Machine-learning estimates, not calculations

According to ML-r²SCAN+rVV10, Pm-3m ScAl3(110) on Fd-3m LaPt2(110) has an ideal work of separation of 3.7 J/m2.
According to ML-r²SCAN+rVV10, NbRu(101) (P4/mmm)/Zn2SnO4(001) (Imma) [spinel (100)] (remark: this method failed a lab check: work of separation) has an ideal work of separation of 3.01 J/m2.
At the ML-r²SCAN+rVV10 level, ZnCl2(100) (Pna21)/KMgF3(100) (Pm-3m) shows an ideal work of separation of 0.46 J/m2.
At the ML-r²SCAN+rVV10 level, Ca(110) (Fm-3m)/SrPd2(111) (Fd-3m) shows an ideal work of separation of 1.83 J/m2.
At the ML-r²SCAN+rVV10 level, RbCl(110) (Fm-3m)/AlAs(110) (F-43m) shows an ideal work of separation of 0.34 J/m2.
At the ML-r²SCAN+rVV10 level, CuSbS2(001) (Pnma)/V2MoO8(010) (Cmm2) shows an ideal work of separation of 0.64 J/m2.
According to ML-r²SCAN+rVV10, Ca(110) (Fm-3m)/Ta2B(101) (I4/mcm) has an ideal work of separation of 2.21 J/m2.
According to ML-r²SCAN+rVV10, TaN(10-11) (P-6m2)/Ge2ON2(110) (Cmc21) (remark: this method failed a lab check: work of separation) has an ideal work of separation of 3.16 J/m2.
According to ML-r²SCAN+rVV10, Mn5Ge3(10-10) (P63/mcm)/InTe(110) (Fm-3m) has an ideal work of separation of 1.32 J/m2.
At the ML-r²SCAN+rVV10 level, MoP(10-11) (P-6m2)/BaPd(010) (Cmcm) shows an ideal work of separation of 1.64 J/m2.
At the ML-r²SCAN+rVV10 level, TaGe2(10-11) (P6222)/Er(10-10) (P63/mmc) shows an ideal work of separation of 3.33 J/m2.
At the ML-r²SCAN+rVV10 level, BaNbO3(111) (Pm-3m)/LaB6(111) (Pm-3m) shows an ideal work of separation of 2.66 J/m2.
According to ML-r²SCAN+rVV10, YIr2(110) (Fd-3m)/AlGaN2(010) (Pmc21) [wurtzite (10-10)] (remark: this method failed a lab check: work of separation) has an ideal work of separation of 2.43 J/m2.
At the ML-r²SCAN+rVV10 level, PdGe(011) (Pnma)/Sr2NI(0001) (R-3m) (remark: this method failed a lab check: work of separation) shows an ideal work of separation of 0.31 J/m2.
According to ML-r²SCAN+rVV10, RuO2(101) (P42/mnm)/In(001) (I4/mmm) has an ideal work of separation of 1.94 J/m2.
According to ML-r²SCAN+rVV10, MgAg(110) (Pm-3m)/Ti2O(10-10) (P-3m1) has an ideal work of separation of 2.74 J/m2.
At the ML-r²SCAN+rVV10 level, W(110) (Im-3m)/WSe2(0001) (P63/mmc) (remark: this method failed a lab check: work of separation) shows an ideal work of separation of 1.16 J/m2.
According to ML-r²SCAN+rVV10, Pmmn Cu3Ge(001) on Fm-3m LaS(100) has an ideal work of separation of 1.73 J/m2.
According to ML-r²SCAN+rVV10, Pt2Ge3(100) (Pnma)/AuSn(10-11) (P63/mmc) has an ideal work of separation of 2.14 J/m2.
According to ML-r²SCAN+rVV10, NiSi2(110) (Fm-3m)/V2GaC(0001) (P63/mmc) has an ideal work of separation of 4.45 J/m2.
According to ML-r²SCAN+rVV10, Al(100) (Fm-3m)/Co(10-10) (P63/mmc) has an ideal work of separation of 3.63 J/m2.
At the ML-r²SCAN+rVV10 level, NbTe4(110) (P4/mcc)/Ca2AsI(10-14) (R-3m) (remark: this method failed a lab check: work of separation) shows an ideal work of separation of 0.49 J/m2.
At the ML-r²SCAN+rVV10 level, La(001) on Sr-ended SrZrO3(010) (orthorhombic perovskite structure) (remark: this method failed a lab check: a work of adhesion's change between two substrates) shows an ideal work of separation of 1.18 J/m2.
At the ML-r²SCAN+rVV10 level, a Pt3Sn(111) coating on Ti-ended 211 MAX-type Ti2AlC(0001) (remark: this method has passed no lab check, and failed one on pairs that react) shows an ideal work of separation of 5.03 J/m2.